amorphous Dy0.9Ta0.1O1.37N0.15 on GaN by ML-r²SCAN with hybrid band edges (remark: a learned potential made the glass; this method failed a lab check; 4f levels left out) => conduction band offset (CBO, Dy0.9Ta0.1O1.37N0.15 relative to GaN) 1.41 eV
amorphous Zr0.8Al0.2O1.9 on GaP by ML-r²SCAN with hybrid band edges (remark: a learned potential made the glass; this method failed a lab check) => conduction band offset (CBO, Zr0.8Al0.2O1.9 relative to GaP) 1.13 eV
Nb0.9Si0.1O2.45 in contact with 1L WS2 by ML-r²SCAN with hybrid band edges (remark: a learned potential made the glass; this method failed a lab check) => conduction band offset (CBO, Nb0.9Si0.1O2.45 relative to WS2) -0.06 eV
Nb0.6Ti0.4O2.3 in contact with InGaAs2 by ML-r²SCAN with hybrid band edges (remark: a learned potential made the glass; this method failed a lab check) => conduction band offset (CBO, Nb0.6Ti0.4O2.3 relative to InGaAs2) 1.45 eV
amorphous Hf0.6Si0.4O1.22N0.52 on GaN by ML-r²SCAN with hybrid band edges (remark: a learned potential made the glass; this method failed a lab check) => conduction band offset (CBO, Hf0.6Si0.4O1.22N0.52 relative to GaN) 1.91 eV
Nb0.8Sc0.2O2.3 in contact with 1L WS2 by ML-r²SCAN with hybrid band edges (remark: a learned potential made the glass; this method failed a lab check) => conduction band offset (CBO, Nb0.8Sc0.2O2.3 relative to WS2) 0.22 eV
Al0.8Ca0.2O1.4 in contact with 4H-SiC by ML-r²SCAN with hybrid band edges (remark: a learned potential made the glass; this method failed a lab check) => conduction band offset (CBO, Al0.8Ca0.2O1.4 relative to 4H-SiC) 0.87 eV
Al0.6Ge0.4O1.7 in contact with 4H-SiC by ML-r²SCAN with hybrid band edges (remark: a learned potential made the glass; this method failed a lab check) => conduction band offset (CBO, Al0.6Ge0.4O1.7 relative to 4H-SiC) 0.40 eV
amorphous Am0.6Si0.4O1.7 on GaN by ML-r²SCAN with hybrid band edges (remark: a learned potential made the glass; this method failed a lab check) => conduction band offset (CBO, Am0.6Si0.4O1.7 relative to GaN) 2.22 eV
Mg0.8P0.2O1.3 in contact with 1L MoS2 by ML-r²SCAN with hybrid band edges (remark: a learned potential made the glass; this method failed a lab check) => conduction band offset (CBO, Mg0.8P0.2O1.3 relative to MoS2) 3.38 eV
AlLuO3 in contact with InAs by ML-r²SCAN with hybrid band edges (remark: a learned potential made the glass; this method failed a lab check) => conduction band offset (CBO, AlLuO3 relative to InAs) 3.46 eV
Si0.6Zr0.4O2 in contact with 1L WSe2 by ML-r²SCAN with hybrid band edges (remark: a learned potential made the glass; this method failed a lab check) => conduction band offset (CBO, Si0.6Zr0.4O2 relative to WSe2) 1.56 eV